orthorhombic Au$_{2}$ICl (Pca2$_{1}$) was studied in ML-r2SCAN, over all directions, where its electron band mass equals 0.80 m₀.
Within ML-DFT (r2SCAN), Zn and Ca on each other's sites in orthorhombic Ca$_{6}$ZnAl$_{2}$ intermetallic (Immm) (charge: 0) is found to have an energy cost of swapping two nearby atoms of 1.35 eV.
Within ML-DFT (r2SCAN), Hf6NbCrGe4N4 (P-3m1) is found to have a free-carrier plasma frequency of 3.53 eV.
orthorhombic GdZn$_{2}$GaTe$_{4}$ (gadolinium zinc gallium telluride) (Pmn2$_{1}$) was studied in ML-r2SCAN+rVV10, where its E$_{f}$ equals -0.72 eV atom⁻¹.
Within ML-r2SCAN with hybrid band edges, a-Al$_{0.9}$Mg$_{0.1}$O$_{1.45}$ deposited on 4H-SiC (remark: a learned potential made the glass; this method failed a lab check) is found to have a conduction band offset (insulator relative to the semiconductor) of 0.89 eV.
hexagonal WSn$_{3}$S$_{8}$ (tungsten tin sulfide) (P-6m2) was studied in ML-hybrid DFT (HSE06), where its high-frequency relative permittivity equals 7.56.
Within ML-hybrid DFT (HSE06), monoclinic Li$_{5}$Cd$_{4}$Al$_{2}$AsS$_{12}$ (C2) is found to have a predicted band gap of 2.23 eV.
monoclinic silver metaphosphate (P2$_{1}$/c) was studied in ML-DFT (r2SCAN), where its shear modulus equals 14.5 GPa.
Ba3SbBO3 (P-1) was studied in ML-hybrid DFT (HSE06), where its predicted band gap equals 2.17 eV.
Within ML-DFT (r2SCAN), triclinic LiZr$_{15}$O$_{32}$ (lithium zirconium oxide) (P1) is found to have an E$_{f}$ of -3.53 eV atom⁻¹.
Within ML-DFT (r2SCAN), a dilute Mg solute in cubic platinum (Fm-3m) is found to have a solution energy referenced to the solute's elemental chemical potential of -2.61 eV.
triclinic NaLa$_{2}$Nb$_{13}$HgO$_{37}$ (P-1) was studied in ML-DFT (r2SCAN), where its hole mass equals 7.7 m₀.
MoS$_{2}$(0001) [P6$_{3}$/mmc] on an IrF$_{3}$(01-12) [R-3c] substrate was studied in ML-r2SCAN+rVV10 with HSE06 band edges, where its barrier height for holes going from the film to the substrate equals 1.18 eV.
Within ML-optB86b-vdW, orthorhombic LiY$_{3}$AlCo$_{2}$ intermetallic (Cmc2$_{1}$) is found to have an E$_{f}$ of -0.18 eV atom⁻¹.
non-crystalline Al$_{0.59}$Y$_{0.26}$La$_{0.08}$Si$_{0.07}$O$_{x}$ was studied in ML-DFT (r2SCAN) (remark: a learned potential made the glass), where its predicted band gap E$_{g}$ including band-tail states equals 4.26 eV.
Rb4SnI6 (R-3c) was studied in ML-DD-r2SCANH with spin-orbit coupling, where its predicted band gap equals 4.22 eV.
a film of SrMg$_{2}$Bi$_{2}$(0001) [P-3m1] on BAs(111)A [F-43m], lattice match 2 was studied in ML-r2SCAN+rVV10 (remark: this method failed a lab check), where its separation work equals 1.34 J/m2.
a-Co$_{0.62}$Fe$_{0.22}$Y$_{0.09}$Si$_{0.07}$ was studied in ML-DFT (r2SCAN) (remark: a learned potential made the glass), where its volumetric mass density equals 7.59 g/cm³.
Within ML-r2SCAN with HSE06 band edges, F substituting for O (FO) in monoclinic BaMg$_{3}$Si$_{4}$O$_{12}$ (C2) (remark: further charges may be stable) is found to have a trap level E$_{t}$ − E$_{v}$ (0/+1) of 5.51 eV.
Ru(0001) on Ta2Si(101) (CuAl2 structure) was studied in ML-r2SCAN+rVV10 (remark: this method failed a lab check), where its ideal work of separation (W$_{sep}$) equals 5.18 J/m2.
orthorhombic K$_{2}$Co$_{3}$(SO$_{4}$)$_{3}$(OH)$_{2}$·2H$_{2}$O (Cmc2$_{1}$) was studied in ML-r2SCAN+U+rVV10, where its bulk elastic modulus equals 49.6 GPa.
Within ML-DFT (r2SCAN), monoclinic Y$_{4}$B$_{6}$O$_{15}$ (C2/c) is found to have a clamped-ion permittivity ε$_{∞}$ computed with the r2SCAN functional of 3.41.
Within ML-r2SCAN+rVV10, SbTe6 (Im-3m) is found to have a shear modulus of 13.0 GPa.
Within ML-DFT (r2SCAN), YC2 on Si(001), with segregated Er is found to have an interfacial energy of -0.05 J/m2.